Estimated by a model fitted to DFT

At the surrogate r2SCAN+rVV10 level, cubic PbTiO3 (100) on cubic CeO2 (111) shows a work of separation of 1.14 J/m².
At the surrogate r2SCAN+rVV10 level, the LiAlO2 (100)/CuAu (101) interface (remark: this method failed a lab check: a work of adhesion's change between two substrates) shows a work of separation of 0.54 J/m².
At the surrogate r2SCAN+rVV10 level, Cmcm BaZnOS(010) on I4/mmm Ca4P2O(001) shows a work of separation of 0.39 J/m².
At the surrogate r2SCAN+rVV10 level, cubic CdS (110) on tetragonal AlInP2 (112) [zincblende (110)] shows a work of separation of 1.64 J/m².
At the surrogate r2SCAN+rVV10 level, orthorhombic Ir2Si (100) on cubic YMg (110) shows a work of separation of 4.31 J/m².
According to surrogate r2SCAN+rVV10, rutile IrO2 (110) on tetragonal K2UO4 (001) (remark: this method failed a lab check: work of separation) has a work of separation of 0.83 J/m².
At the surrogate r2SCAN+rVV10 level, tetragonal NbP (001) on tetragonal MoO2 (100) shows a work of separation of 3.01 J/m².
At the surrogate r2SCAN+rVV10 level, Fm-3m TbAs(100) on I-4 Ni3P(110) shows a work of separation of 1.82 J/m².
At the surrogate r2SCAN+rVV10 level, hexagonal Pm (0001) on cubic ZnS (111)A (remark: this method failed a lab check: work of separation) shows a work of separation of 2.05 J/m².
According to surrogate r2SCAN+rVV10, orthorhombic SrNbO3 (010) on rock-salt NiO (100) (remark: this method failed a lab check: work of separation) has a work of separation of 2.42 J/m².
According to surrogate r2SCAN+rVV10, bcc K (110) on orthorhombic CaTiO3 (010) (remark: this method failed a lab check: work of separation) has a work of separation of 1 J/m².
At the surrogate r2SCAN+rVV10 level, monoclinic V2O5 (001) on wurtz-stannite Cu2ZnSiS4 (010) shows a work of separation of 0.56 J/m².
At the surrogate r2SCAN+rVV10 level, P63/mmc SrAgP(10-10) on P4/nmm LaCuOSe(100) shows a work of separation of 0.72 J/m².
At the surrogate r2SCAN+rVV10 level, tetragonal TaAs (103) on proustite Ag3AsS3 (11-20) (remark: this method failed a lab check: work of separation) shows a work of separation of 0.98 J/m².
According to surrogate r2SCAN+rVV10, cubic ScNiBi (110) on rhombohedral CdCN2 (01-12) has a work of separation of 1.28 J/m².
At the surrogate r2SCAN+rVV10 level, hcp Os (10-11) on rock-salt TbAs (100) shows a work of separation of 2.99 J/m².
According to surrogate r2SCAN+rVV10, rhombohedral NaLuS2 (0001) on tetragonal Ag2BaGeS4 (100) has a work of separation of 0.29 J/m².
At the surrogate r2SCAN+rVV10 level, tetragonal MoO2 (100) on orthorhombic Ni3B (001) shows a work of separation of 1.66 J/m².
At the surrogate r2SCAN+rVV10 level, monoclinic NbSb2 (001) on tetragonal MoO2 (100) shows a work of separation of 2.37 J/m².
According to surrogate r2SCAN+rVV10, Ca(111) on B-ended MgB2(0001) (aluminium diboride structure) (remark: this method has passed no lab check, and failed one on pairs that react) has a work of separation of 3.53 J/m².
At the surrogate r2SCAN+rVV10 level, monoclinic CoGe (001) on cubic Pd3Sn (110) shows a work of separation of 3.45 J/m².
According to surrogate r2SCAN+rVV10, Im-3m W(110) on Fm-3m TbAs(100) has a work of separation of 2.48 J/m².
At the surrogate r2SCAN+rVV10 level, FeB-type ZrGe (110) on fcc Pd (100) shows a work of separation of 4.02 J/m².
According to surrogate r2SCAN+rVV10, Pnma IrSi(010) on P-3m1 TiSe2(0001) has a work of separation of 1.11 J/m².
At the surrogate r2SCAN+rVV10 level, pyrochlore La2Zr2O7 (110) on fluorite CaF2 (110) shows a work of separation of 1.05 J/m².
According to surrogate r2SCAN+rVV10, cubic MgAu (110) on tetragonal Ta2B (101) has a work of separation of 2.88 J/m².
According to surrogate r2SCAN+rVV10, cubic YB6 (110) on tetragonal BaNb7O9 (001) has a work of separation of 1.59 J/m².
According to surrogate r2SCAN+rVV10, tetragonal TiGa3 (101) on orthorhombic K2Se3 (110) (remark: this method failed a lab check: work of separation) has a work of separation of 1.35 J/m².
According to surrogate r2SCAN+rVV10, cubic AlP (110) on cubic SnTe (110) has a work of separation of 0.47 J/m².
At the surrogate r2SCAN+rVV10 level, P4/mbm Ta3B2(100) on Pm-3m MgPd(100) shows a work of separation of 4.61 J/m².
According to surrogate r2SCAN+rVV10, R-3m Pt2Te3(0001) on P4/mmm TaRu(101) has a work of separation of 1.9 J/m².
According to surrogate r2SCAN+rVV10, tetragonal TiGa3 (001) on cubic Sc3InN (110) has a work of separation of 2.14 J/m².